| Compound | Method | Remark | Schottky barrier Φ$_{n}$ [eV] |
|---|---|---|---|
| InTe(110)/TlAsS$_{2}$(001) interface | ML-r2SCAN+rVV10 with HSE06 band edges | this method failed a lab check | 0.80 |
| Pm-3n Nb3Pt(100) on Fm-3m BaF2(111) | ML-r2SCAN+rVV10 with HSE06 band edges | this method failed a lab check | 2.32 |
| Ti$_{3}$Al(10$\bar{1}$0)/polar orthorhombic ZrO$_{2}$(100) interface | ML-r2SCAN+rVV10 with HSE06 band edges | this method failed a lab check | 1.10 |
| ScSi(001)/RbTbSe$_{2}$(10$\bar{1}$1) interface | ML-r2SCAN+rVV10 with HSE06 band edges | this method failed a lab check; 4f levels left out | 0.37 |
| R-3m PtCoO2(0001) on F-43m ZnS(111)B, fit 3 | ML-r2SCAN+rVV10 with HSE06 band edges | this method failed a lab check | 1.27 |
| Mo$_{2}$B(001)/BAsO$_{4}$(100) interface | ML-r2SCAN+rVV10 with HSE06 band edges | this method failed a lab check | 2.09 |
| Im-3m Fe(100) on P-4m2 InGaAs2(100) [zincblende (110)], fit 3 | ML-r2SCAN+rVV10 with HSE06 band edges | this method failed a lab check | 0.02 |
| P63/mmc Nb2GaC(0001) on P63/mmc LiO(0001) | ML-r2SCAN+rVV10 with HSE06 band edges | this method failed a lab check | 3.24 |
| Al(100)/La$_{2}$TiO$_{5}$(010) interface | ML-r2SCAN+rVV10 with HSE06 band edges | this method failed a lab check | 0.96 |
| Cr$_{2}$AlC(0001)/Zn$_{2}$SnO$_{4}$(010) [spinel (110)] interface | ML-r2SCAN+rVV10 with HSE06 band edges | this method failed a lab check | 0.02 |
| Fm-3m Pd(110) on I-42d AgGaSe2(101) | ML-r2SCAN+rVV10 with HSE06 band edges | this method failed a lab check | 0.58 |
| ScGe(111)/SnS$_{2}$(0001) interface | ML-r2SCAN+rVV10 with HSE06 band edges | this method failed a lab check | 0.46 |
| Mo$_{3}$Si(110)/Cs$_{2}$O(0001) interface | ML-r2SCAN+rVV10 with HSE06 band edges | this method failed a lab check | 1.58 |
| NbPd$_{3}$(001)/Au$_{2}$O$_{3}$(100) interface | ML-r2SCAN+rVV10 with HSE06 band edges | this method failed a lab check | 1.16 |
| hexagonal La(0001)/CdAs$_{2}$(100) interface | ML-r2SCAN+rVV10 with HSE06 band edges | this method failed a lab check | -0.01 |
| Fm-3m Cu(111) on Pnnm CaCl2(010) | ML-r2SCAN+rVV10 with HSE06 band edges | this method failed a lab check | 3.14 |
| Pd$_{2}$Si(10$\bar{1}$0)/Ba$_{2}$NF(10$\bar{1}$4) interface | ML-r2SCAN+rVV10 with HSE06 band edges | this method failed a lab check | 0.74 |
| I4/mmm Pt2Si(101) on R-3c LaAlO3(01-12) | ML-r2SCAN+rVV10 with HSE06 band edges | this method failed a lab check | 2.91 |
| YPt$_{2}$(100)/MgTa$_{2}$O$_{6}$(100) interface | ML-r2SCAN+rVV10 with HSE06 band edges | this method failed a lab check | 0.58 |
| ScSe(100)/AlP(100) interface | ML-r2SCAN+rVV10 with HSE06 band edges | this method failed a lab check | 0.45 |
| YB$_{2}$(11$\bar{2}$0)/AlGaN$_{2}$(100) [wurtzite (11-20)] interface, coincidence cell 2 | ML-r2SCAN+rVV10 with HSE06 band edges | this method failed a lab check | 1.40 |
| Cr$_{5}$B$_{3}$(001)/SrH$_{2}$(001) interface | ML-r2SCAN+rVV10 with HSE06 band edges | this method failed a lab check | 0.71 |
| Pm-3m ScRh3(100) on P-3m1 SrZn2P2(0001) | ML-r2SCAN+rVV10 with HSE06 band edges | this method failed a lab check | 0.57 |
| F-43m NiMnSb(110) on Ia-3 AgSbF6(110) | ML-r2SCAN+rVV10 with HSE06 band edges | this method failed a lab check | 0.90 |
| LiTl(110)/MgP$_{4}$(100) (P4$_{1}$2$_{1}$2) interface | ML-r2SCAN+rVV10 with HSE06 band edges | this method failed a lab check | 0.76 |
| Co$_{2}$FeGa(110)/cubic SrZrO$_{3}$(110) interface | ML-r2SCAN+rVV10 with HSE06 band edges | this method failed a lab check | 1.22 |
| P63/mcm Ti5Si3(0001) on P63mc InN(10-10) | ML-r2SCAN+rVV10 with HSE06 band edges | this method failed a lab check | -0.88 |
| Ag(100)/ZnAl$_{2}$O$_{4}$(110) interface | ML-r2SCAN+rVV10 with HSE06 band edges | this method failed a lab check | 2.33 |
| PdGa(100)/AlN(10$\bar{1}$0) interface | ML-r2SCAN+rVV10 with HSE06 band edges | this method failed a lab check | 3.08 |
| Pm-3m FeRh(100) on R-3m B(01-12) | ML-r2SCAN+rVV10 with HSE06 band edges | this method failed a lab check | 1.45 |
| ErMg(110)/BaF$_{2}$(111) interface | ML-r2SCAN+rVV10 with HSE06 band edges | this method failed a lab check; 4f levels left out | 1.47 |
| TiN(100)/BaTiF$_{6}$(11$\bar{2}$0) interface | ML-r2SCAN+rVV10 with HSE06 band edges | this method failed a lab check | 0.49 |